Surrogate-model predictions.

With ML-DFT (r2SCAN), we obtain for Sc4CoNiAu [P-1, triclinic] a formation energy of -0.43 eV per atom. Calculations on Ru3Mn on amorphous SiO2 with ML-DFT (r2SCAN) (remark: a learned potential made the glass) yield a W_sep (unrelaxed) of 0.94 J/m². With ML-r2SCAN+rVV10 with HSE06 band edges, we obtain for bcc Cr(110)/monoclinic Ag2ZnSiO4(010) (remark: this method failed a lab check) a φBn of 0.12 eV. With ML-r2SCAN with HSE06's shift, we obtain for amorphous Al65P20Sr15 oxide (remark: a learned potential made the glass; this method failed a lab check) an estimated Tauc gap of 6.16 eV. Calculations on a GaSb0.5As0.5/Al0.375In0.625P heterostructure, coherently strained to (001)-oriented InAs0.875P0.125 with ML-HSE06 with spin–orbit coupling (remark: this method failed a lab check) yield an Ec(In0.625Al0.375P) - Ec(GaAs0.5Sb0.5) of 0.39 eV. With ML-r2SCAN+rVV10, we obtain for glassy Al0.75Zr0.25O0.65N0.65 (remark: a learned potential made the glass) an energy of formation from the elements of -2.32 eV per atom. Calculations on F-43m AlP(110) on Pmc21 AlGaN2(010) [wurtzite (10-10)] with ML-r2SCAN+rVV10 (remark: this method failed a lab check) yield a W_sep of 1.85 J/m². With ML-DFT (r2SCAN), we obtain for crystalline MoZr on amorphous ZrO2 with 2 O/nm² between them (remark: a learned potential made the glass; this method failed a lab check) a WF_eff of 3.63 eV. Calculations on MgHf2C [P6_3/mmc, hexagonal] with ML-DFT (r2SCAN) yield a bulk elastic modulus of 99 GPa. With ML-DFT (r2SCAN), we obtain for Sc3MgAu2 [Pmc2_1, orthorhombic] an ωp of 2.30 eV. Calculations on La3YO6 [R-3, rhombohedral] with ML-PBE0 yield an estimated VBM–CBM gap of 6.16 eV. With ML-RPBE, we obtain for the (101) surface of RaZnO2 [Pnma, orthorhombic] a N adsorption energy (RPBE) of 2.26 eV.